Estimates, from a fitted model

compound | ML-estimated band-gap energy [electron-volts]
Sb1.95Ti0.05MgF12 (P-1): 5.84
NaInS1.6Se0.4 (R-3m): 2.83
VBiS2O8: 2.27
Hg3K2Si2Se8: 2.29
Hg4In2Te1.2S0.8Se5: 1.02
CrSi0.9Sn0.1Te3: 0.35
InRb6Te4Cl: 2.48
VZn0.6Cu1.4BiO6: 1.87
YSb2.7Ir0.3O9: 2.83
Sr2P2Se7: 2.40
Ga0.25Al0.75Te: 1.98
KNb3Ta4O12: 0.55
Na2Zr2ZnCr6S15: 1.18
Zr2RbSbS6: 1.78
Pd(SiO3)2: 2.32
TiRb2I2F4 (Fm-3m, No. 225): 1.58
Zn2Tl2Te3: 1.26
Bi2V2BaO9: 2.51
Zn3YAs3 (P6_3/mmc, No. 194): 0.57
Cs2Cd2PdCl8 (C2/m): 2.51
GaPS9Y4: 2.40
CsRbSe (P4/nmm): 3.01
BeGa2SiTe2Se4: 2.30
Ge0.94Sn0.06S: 1.54
SnAgGaS4: 2.35
europium tribromide: 2.45
SrTa2V1.7Sb0.3O11: 2.46
Ba0.95Eu0.05AgScTe3: 1.12
HgCa2Sr7GeS12: 2.82
AlSiN3: 5.38
La0.9016Sm0.0784AlO3: 5.86
ZnMgSrN2: 2.17